Estimated by a model fitted to DFT

* m-HfO2, Cu at an interstitial site next to N at an interstitial site: estimated hybrid DFT (HSE06) Eb for n-type limit, EF = Ec (positive if bound) 0.13 eV